## Fm-3m Au(111) on R-3m KTbS2(0001), fit 3
ML-r2SCAN+rVV10 with HSE06 band edges results
remark: this method failed a lab check; 4f levels left out
electron barrier: 2.92 eV

## film of cubic Mo(111) on cubic ZnS(111)A, lattice match 2
ML-r2SCAN+rVV10 with HSE06 band edges results
remark: this method failed a lab check
electron barrier: 1.22 eV

## I4/mmm La2BiO2(101) on R-3 SrPdF6(01-12)
ML-r2SCAN+rVV10 with HSE06 band edges results
remark: this method failed a lab check
electron barrier: 0.90 eV

## Pm-3m FeCo(110) on P63/mmc Li3P(10-10), fit 3
ML-r2SCAN+rVV10 with HSE06 band edges results
remark: this method failed a lab check
electron barrier: -0.10 eV

## film of hexagonal LaCu₂(101̄1) on tetragonal Bi₂OS₂(001)
ML-r2SCAN+rVV10 with HSE06 band edges results
remark: this method failed a lab check
electron barrier: -0.46 eV

## film of tetragonal IrO₂(110) on cubic YN(100)
ML-r2SCAN+rVV10 with HSE06 band edges results
remark: this method failed a lab check
electron barrier: 0.59 eV

## film of hexagonal Hf(101̄0) on cubic CdS(110)
ML-r2SCAN+rVV10 with HSE06 band edges results
remark: this method failed a lab check
electron barrier: -0.07 eV

## film of hexagonal Ti₃SiC₂(0001) on tetragonal BaTiO₃(110)
ML-r2SCAN+rVV10 with HSE06 band edges results
remark: this method failed a lab check
electron barrier: -0.01 eV

## film of cubic Cu(100) on orthorhombic Ta₃N₅(001), lattice match 2
ML-r2SCAN+rVV10 with HSE06 band edges results
remark: this method failed a lab check
electron barrier: 0.41 eV

## film of tetragonal FePd(001) on cubic BeTe(110)
ML-r2SCAN+rVV10 with HSE06 band edges results
remark: this method failed a lab check
electron barrier: 1.24 eV

## Fm-3m Ag(100) on Pnma MoO3(100)
ML-r2SCAN+rVV10 with HSE06 band edges results
remark: this method failed a lab check
electron barrier: 0.27 eV

## film of cubic LaMg(100) on TiO₂(101) [I4₁/amd]
ML-r2SCAN+rVV10 with HSE06 band edges results
remark: this method failed a lab check
electron barrier: 0.05 eV

## Fm-3m Co2MnGe(111) on C2/m Al2O3(100)
ML-r2SCAN+rVV10 with HSE06 band edges results
remark: this method failed a lab check
electron barrier: 1.82 eV

## film of cubic Cr(110) on orthorhombic GdScO₃(001)
ML-r2SCAN+rVV10 with HSE06 band edges results
remark: this method failed a lab check; 4f levels left out
electron barrier: 2.07 eV

## film of cubic GdSb(100) on cubic ZrO₂(111)
ML-r2SCAN+rVV10 with HSE06 band edges results
remark: this method failed a lab check; 4f levels left out
electron barrier: 0.80 eV

## film of cubic ScSb(100) on tetragonal Ca₄Bi₂O(001)
ML-r2SCAN+rVV10 with HSE06 band edges results
remark: this method failed a lab check
electron barrier: 1.01 eV

## film of cubic LaH₂(110) on trigonal Cs₂PtC₂(101̄0)
ML-r2SCAN+rVV10 with HSE06 band edges results
remark: this method failed a lab check
electron barrier: 0.14 eV

## film of cubic GdSb(100) on hexagonal CaTa₄O₁₁(112̄0)
ML-r2SCAN+rVV10 with HSE06 band edges results
remark: this method failed a lab check; 4f levels left out
electron barrier: 0.83 eV

## film of rhombohedral Bi₃Se₄(0001) on monoclinic HfO₂(101̄)
ML-r2SCAN+rVV10 with HSE06 band edges results
remark: this method failed a lab check
electron barrier: 2.94 eV

## film of orthorhombic FeAl₃Si₂(001) on tetragonal Sr₄P₂O(001)
ML-r2SCAN+rVV10 with HSE06 band edges results
remark: this method failed a lab check
electron barrier: 0.32 eV

## Fm-3m Ir(111) on P63/mmc TlInS2(0001)
ML-r2SCAN+rVV10 with HSE06 band edges results
remark: this method failed a lab check
electron barrier: 0.22 eV

## P63/mmc Ti(0001) on P212121 BaGeO3(001)
ML-r2SCAN+rVV10 with HSE06 band edges results
remark: this method failed a lab check
electron barrier: 0.28 eV

## film of rhombohedral PtCoO₂(011̄2) on CoInO₂(112̄0) [R3̄m]
ML-r2SCAN+rVV10 with HSE06 band edges results
remark: this method failed a lab check
electron barrier: 0.65 eV

## film of cubic GdSb(100) on cubic InSb(111)A
ML-r2SCAN+rVV10 with HSE06 band edges results
remark: this method failed a lab check; 4f levels left out
electron barrier: 0.12 eV